# Neural-network predictions for real and hypothetical materials

* V₂MnSi (Immm, #71): ML-DFT-r2SCAN shear modulus 108 GPa
* CsCaZnCl₅ (C2/c, #15): ML-DFT-HSE06 estimated band gap 6.18 eV
* Fddd TiSi2(001) on Cmcm CaPtO3(010): ML-r2SCAN+rVV10 with HSE06 band edges (remark: this method failed a lab check) electron barrier 0.89 eV
* Bi2Te2O5(TeO3)2 (P21/c), interstitial O, in the growth that favours it most: ML-r2SCAN with HSE06 band edges (remark: further charges may be stable) formation energy with Fermi level in mid gap 0.92 eV